Machine-learning estimates, not calculations

We ran ML-r²SCAN+rVV10 on the Re(0001)/rock salt-structured ScN(001) interface (remark: this method failed its lab check) and found that its work of separation is 2.06 J/m².
When the Cmcm TaB(001)/Fm-3m PtIn2(110) interface is calculated with ML-r²SCAN+rVV10, the work of separation is 2.99 J/m².
When the P-3m1 SiTe2(0001)/I4/mmm NbPd3(112) interface is calculated with ML-r²SCAN+rVV10, the work of separation is 1.95 J/m².
We ran ML-r²SCAN+rVV10 on the Pm-3m ScAl3(110)/Imma Zn2SnO4(001) [spinel (100)] interface (remark: this method failed a lab check: work of separation) and found that its work of separation is 2.53 J/m².
We ran ML-r²SCAN+rVV10 on the Fm-3m ScS(100)/P-3m1 CaCd2As2(0001) interface (remark: this method failed a lab check: work of separation) and found that its work of separation is 0.77 J/m².
We ran ML-r²SCAN+rVV10 on the F-43m ZnTe(100)/P-43m Cu3TaTe4(100) interface and found that its work of separation is 0.75 J/m².
We ran ML-r²SCAN+rVV10 on Pm-3m TiRe(110) on Im-3m Mo(110) and found that its work of separation is 6.81 J/m².
When the P6/mmm NbB2(0001)/I4/mmm HfH2(112) interface is calculated with ML-r²SCAN+rVV10, the work of separation is 3.41 J/m².
When the Pm-3n Nb3Pt(110)/Cc Cu2SiS3(010) interface is calculated with ML-r²SCAN+rVV10 (remark: this method failed a lab check: work of separation), the work of separation is 2.9 J/m².
When the Pm-3m BaMoO3(111)/R-3c InF3(11-20) interface is calculated with ML-r²SCAN+rVV10 (remark: this method failed a lab check: work of separation), the work of separation is 2.59 J/m².
We ran ML-r²SCAN+rVV10 on the P-3m1 Ba5Ta4O15(0001)/Pnnm OsP2(010) interface and found that its work of separation is 0.41 J/m².
When the P4/mmm FePt(101)/Fm-3m NaCl(100) interface is calculated with ML-r²SCAN+rVV10 (remark: this method failed a lab check: work of separation), the work of separation is 0.4 J/m².
We ran ML-r²SCAN+rVV10 on the Im-3m Ta(100)/I4/mmm Bi2O2Se(103) interface (remark: this method failed a lab check: work of separation) and found that its work of separation is 3.24 J/m².
We ran ML-r²SCAN+rVV10 on the Im-3m Fe(111)/Fm-3m Co(110) interface and found that its work of separation is 5.35 J/m².
When Cmcm CaAg(001) on R-3m Ba3P2O8(0001) is calculated with ML-r²SCAN+rVV10 (remark: this method failed a lab check: work of separation), the work of separation is 0.66 J/m².
We ran ML-r²SCAN+rVV10 on Pm-3m TmAu(100) on R-3m KSmS2(0001) (remark: this method failed a lab check: work of separation) and found that its work of separation is 0.44 J/m².